Learned estimates of DFT results (not simulated directly).

At the ML-r2SCAN+rVV10 level, a Tl(0001) coating on Zr-terminated orthorhombic perovskite-type CaZrO3(010) (remark: this method failed a lab check) shows a work of separation of 0.61 J/m^2.